Estimated by a model fitted to DFT

{"compound": "monoclinic ZrSe₃(001)/rhombohedral Sb₂Te₃(0001)", "method": "surrogate r2SCAN+rVV10", "work of separation W_sep [J/m^2]": 0.3}
{"compound": "orthorhombic ScSi(010)/monoclinic TiS₃(101̄)", "method": "surrogate r2SCAN+rVV10", "remark": "this method failed a lab check: work of separation", "work of separation W_sep [J/m^2]": 1.68}
{"compound": "tetragonal TaMoN(001)/hexagonal Sm(0001)", "method": "surrogate r2SCAN+rVV10", "work of separation W_sep [J/m^2]": 2.39}
{"compound": "P21/m NbSe3(10-1) on C2/m As2Te3(100)", "method": "surrogate r2SCAN+rVV10", "remark": "this method failed a lab check: work of separation", "work of separation W_sep [J/m^2]": 0.2}